Calculated results with some random noise added

Within approximate DFT-HSE06, a N–N defect pair (N_C–N_C) in 4H-SiC [P63mc] (remark: N_C–N_C(+1) may not be converged) is found to have a double donor level (2+/+) above E_v of 2.18 eV.
Within approximate DFT-HSE06, a C–O defect pair (C_B–O_N) in BN [F-43m] is found to have a double donor level (2+/+) above E_v of 1.25 eV.